Estimates from a network trained on simulations for materials that may not exist (not simulated directly)

(-211) Gd<sub>18</sub>H<sub>28</sub>Cl<sub>4</sub>N<sub>4</sub>O<sub>10</sub>S<sub>2</sub>Zn surface (P-1, #2), from the bulk band edges | ML-r2SCAN+rVV10 | ionization energy 4.62 eV
MnCa<sub>4</sub>N<sub>4</sub> (Pnma, #62) | ML-DFT (r2SCAN) | CBM effective mass 5.4 m₀
ZrRh<sub>3</sub> (100) on a Sb<sub>2</sub>Te<sub>3</sub> (0001) substrate | ML-r2SCAN+rVV10 with HSE06 band edges (remark: this method failed a lab check) | n-type Schottky barrier height -0.10 eV
Sm<sub>2</sub>SrTe<sub>4</sub> (R-3m, #166) | ML-GW (G0W0 from r2SCAN) (remark: 4f levels left out) | estimated band gap 2.23 eV
MoK<sub>2</sub>O<sub>2</sub>Br<sub>4</sub> (Imm2, #44) | ML-DFT (r2SCAN) | ΔE<sub>f</sub> -1.64 eV per atom
(321) Ca<sub>5</sub>Si<sub>3</sub> surface (I4/mcm, #140) | ML-RPBE | adsorption energy of atomic chlorine at the GGA-RPBE level -2.86 eV
85.2Ta<sub>2</sub>O<sub>5</sub>·14.8WO<sub>3</sub> glass | ML-r2SCAN with HSE06's shift (remark: a learned potential made the glass; this method failed a lab check) | estimated band gap energy by the Tauc method 4.43 eV
(11-21) Ir<sub>2</sub>Nb surface (P6<sub>3</sub>/mmc, #194) | ML-DFT (r2SCAN) | surface energy per unit area 2.57 J/m2
AlAs/In0.9375Ga0.0625As on InP(001) | ML-HSE06 + spin-orbit coupling (remark: this method failed a lab check) | hole barrier from AlAs into In<sub>0.9375</sub>Ga<sub>0.0625</sub>As -0.52 eV
Na<sub>2</sub>KRbSe<sub>2</sub> (P4mm, #99) | ML-r2SCAN+rVV10 | ΔE<sub>f</sub> -1.31 eV per atom
Be<sub>10</sub>Sb<sub>3</sub>As<sub>2</sub>Pd<sub>40</sub> (P4/nmm, #129) | ML-DFT (r2SCAN) | intraband plasma frequency 3.04 eV
(001) In<sub>4</sub>La<sub>5</sub>Ca surface (P4/mmm, #123) | ML-DFT (r2SCAN) | surface energy per unit area 0.76 J/m2
ThAu2Al2 (P4/nmm), (001) surface | ML-DFT (r2SCAN) | surface energy per unit area 1.62 J/m2
C<sub>26</sub>H<sub>14</sub>Cl<sub>2</sub>N<sub>2</sub>O<sub>4</sub> (P-1, #2) | ML-r2SCAN+rVV10 | ΔE<sub>f</sub> -0.11 eV per atom
73ZrO<sub>2</sub>·27WO<sub>3</sub> glass | ML-r2SCAN+rVV10 (remark: a learned potential made the glass) | Young's modulus 98 GPa
Zn2SSe (Cm), S on Zn's site | ML-DD-RSH-CAM (remark: further charges may be stable) | (0/1-) level relative to the valence band maximum 2.04 eV
NaCa2Ge3O8(OH) (P-1) | ML-DFT (r2SCAN) | estimated band gap 4.23 eV
TaNi4Pd (Immm) | ML-DFT (r2SCAN) | modulus of rigidity (G) 100 GPa
Al<sub>6</sub>Ni<sub>5</sub>O<sub>14</sub> (Cm, #8) | ML-DFT (r2SCAN) | modulus of rigidity (G) 101 GPa
(001) In<sub>8</sub>CuCa<sub>2</sub> surface (P4/mmm, #123) | ML-DFT (r2SCAN) | surface energy per unit area 0.61 J/m2
CaSi4O9 (P-6c2), P on O's site, in the growth that favours it most | ML-r2SCAN with HSE06 band edges (remark: further charges may be stable) | defect formation energy E^f for a mid-gap Fermi level 3.66 eV
Cr(110) on BaO(001) (rock salt structure) | ML-r2SCAN+rVV10 with HSE06 band edges | n-type Schottky barrier height 0.50 eV
(110) ordered Cd<sub>0.8</sub>Zn<sub>0.2</sub>Se surface (I-4, #82), from the bulk band edges | ML-r2SCAN+rVV10 | ionization energy 5.98 eV
SrSnO3/LaIn0.25Y0.75O3 on La0.5Bi0.5Ga0.25Sc0.75O3(001) | an ML model of a dielectric-dependent hybrid + spin-orbit coupling (remark: this method failed a lab check) | electron barrier from SrSnO<sub>3</sub> into LaIn<sub>0.25</sub>Y<sub>0.75</sub>O<sub>3</sub> 2.72 eV